compound & method & free energy of segregation to grain boundaries [eV] \\
\hline
solid solution of antimony in copper at a temperature of 800 K & ML-r2SCAN meta-GGA & -0.7 \\